Machine-learning estimates, not calculations

ML-predicted r²SCAN+rVV10 predicts that cubic HfW2(110)/cubic ZrO2(110) (remark: this method failed a lab check: work of separation) has a W_sep of 2.86 J m-2.
ML-predicted r²SCAN+rVV10 gives cubic LaPb3(111)/trigonal CaMg2N2(0001) (remark: this method failed a lab check: work of separation) a W_sep of 1.11 J m-2.
ML-predicted r²SCAN+rVV10 gives rhombohedral LiPb(11-20)/half-Heusler YNiSb(110) (remark: this method failed a lab check: work of separation) a W_sep of 1.45 J m-2.
ML-predicted r²SCAN+rVV10 gives monoclinic HfS3(001)/orthorhombic Ba2ZnBi2(010) a W_sep of 0.73 J m-2.
ML-predicted r²SCAN+rVV10 predicts that L12 VRh3(110)/rhombohedral NaLuS2(10-14) (remark: this method failed a lab check: work of separation) has a W_sep of 2.01 J m-2.
ML-predicted r²SCAN+rVV10 predicts that cubic La(100)/monoclinic ScTaO4(110) (remark: this method failed a lab check: work of separation) has a W_sep of 1.72 J m-2.
ML-predicted r²SCAN+rVV10 predicts that Sc(0001) on KMgF3(110) (cubic perovskite structure) (remark: this method failed a lab check: a work of adhesion's change between two substrates) has a W_sep of 1.14 J m-2.
ML-predicted r²SCAN+rVV10 predicts that a NiAl(110) coating on scheelite-structured LiYF4(112) (remark: this method failed a lab check: a work of adhesion's change between two substrates) has a W_sep of 0.48 J m-2.
ML-predicted r²SCAN+rVV10 predicts that fcc Pt(100)/cubic LaSn3(111) has a W_sep of 3.75 J m-2.
ML-predicted r²SCAN+rVV10 predicts that B2 VTc(100)/cubic V3Sb(100) has a W_sep of 5.1 J m-2.
ML-predicted r²SCAN+rVV10 gives orthorhombic VB(010)/orthorhombic Nb3B4(001) a W_sep of 4.81 J m-2.
ML-predicted r²SCAN+rVV10 predicts that cubic LiZn(111)/tetragonal Cu2ZnGeS4(001) (remark: this method failed a lab check: work of separation) has a W_sep of 1.5 J m-2.